ScCd3As3 (space group P63/mmc, hexagonal) was studied in ML-HSE, where its optical dielectric constant equals 14.